| formula | space group | functional | remark | result |
|---|---|---|---|---|
| Li2Be4Nb2Ga2O13 | P2_1/c | ML-hybrid DFT (HSE06) | - | estimated band-gap energy 5.05 eV |
| Co(0001)/Sr-ended SrZrO3(101) (orthorhombic perovskite structure) | - | ML-r2SCAN+rVV10 | this method failed a lab check | work of separation 1.27 J/m2 |
| MoN6Ga | P3m1 | ML-DFT (r2SCAN) | - | estimated band-gap energy 0.00 eV |
| PdCu/Ga2AsP(110) contact | - | ML-DFT (r2SCAN) | - | interface energy 0.07 J/m2 |
| cubic GaP(110) on cubic TiNiSn(100) | - | ML-r2SCAN+rVV10 with HSE06 band edges | - | valence band offset Ev(film) − Ev(substrate) -0.41 eV |
| Zn0.5625Cd0.4375Se/Cd0.6875Mg0.3125S on Zn0.625Cd0.375Se(001) | - | ML-HSE06 + SOC | this method failed a lab check | conduction band offset Ec(second layer) − Ec(first layer) 0.09 eV |
| MnFeCoAl2B2 | P2/m | ML-DFT (r2SCAN) | - | formation energy from the elements -0.38 eV atom⁻¹ |
| (210)-oriented Li3Cr2B60 surface | P-43m | ML-DFT (r2SCAN) | - | surface energy γ 2.52 J/m2 |